| Compound | Space group | Case | Functional | Tensile surface stress averaged over directions [N/m] |
|---|---|---|---|---|
| Zn₂₁GaSi₅Sn₇ | Pm | (210) face | ML-DFT-r2SCAN | 0.83 |
| NaCu2InS4 | I-42m | (001) surface | ML-DFT-r2SCAN | -0.09 |
| Ni2AuZn8 | C2/m | (100) surface | ML-DFT-r2SCAN | 1.88 |
| Sc₂NbSi₂ | P4/mbm | (100) face | ML-DFT-r2SCAN | 1.23 |
| In₂Fe₃Al | P6₃/mmc | (10-11) face | ML-DFT-r2SCAN | 1.11 |
| BaSiO3 | C2221 | (010) surface | ML-DFT-r2SCAN | 0.13 |
| CaGeP2 | C2/c | (11-1) surface | ML-DFT-r2SCAN | 0.53 |
| EuPd₂Sn₂ | I4/mmm | (101) face | ML-DFT-r2SCAN | 0.55 |
| YTaO₄ | I4₁/a | (112) face | ML-DFT-r2SCAN | 1.98 |
| Y2HfO5 | C2/c | (10-1) surface | ML-DFT-r2SCAN | 1.46 |
| GeS₂ | Fdd2 | (110) face | ML-r²SCAN+rVV10 | 0.13 |
| Ta₂Cr₃Co | R-3m | (10-11) face | ML-DFT-r2SCAN | 2.84 |
| PbSe₂F₅ | C2/m | (100) face | ML-r²SCAN+rVV10 | 0.23 |
| VTc2Sb | Fm-3m | (100) surface | ML-DFT-r2SCAN | 2.38 |
| Fe₂TiO₅ | Cmcm | (110) face | ML-r²SCAN+U | 1.92 |
| AgAlSSe | Cc | (010) face | ML-r²SCAN+rVV10 | 0.53 |
| Cs₂PdN₂ | P-3m1 | (21-30) face | ML-DFT-r2SCAN | 0.45 |
| Ti₂Al₅ | P4/mbm | (310) face | ML-DFT-r2SCAN | 1.76 |
| Ca₂NiAl | Fm-3m | (110) face | ML-DFT-r2SCAN | 0.73 |
| Gd₂Hf₂O₇ | C2/m | (001) face | ML-DFT-r2SCAN | 0.40 |
| ZnPd | Cmcm | (010) face | ML-DFT-r2SCAN | 1.59 |
| Ru₄O₅ | I4/m | (101) face | ML-DFT-r2SCAN | 0.12 |
| Li3Ac16As14O45 | P42/mmc | (100) surface | ML-DFT-r2SCAN | 0.55 |
| ordered Sn₀.₅Si₀.₅O₂ | Cmmm | (010) face | ML-DFT-r2SCAN | 1.47 |
| ordered Sn₀.₅Si₀.₅Zr | I-42d | (001) face | ML-DFT-r2SCAN | 1.34 |
| CsPaO₃ | P6₃/mmc | (0001) face | ML-DFT-r2SCAN | 0.07 |
| PaB₂ | I4/mmm | (110) face | ML-DFT-r2SCAN | 2.59 |
| HfCu₂ | Fd-3m | (111) face | ML-DFT-r2SCAN | 1.79 |
| Li₂GeO₃ | C2/c | (001) face | ML-DFT-r2SCAN | -1.09 |
| Cs₇Li₂Cl₉ | Fm-3m | (100) face | ML-DFT-r2SCAN | 0.09 |
| Cu₃Al | Fm-3m | (110) face | ML-DFT-r2SCAN | 2.11 |
| Mg₆Zn₅Ga | Immm | (001) face | ML-DFT-r2SCAN | 0.93 |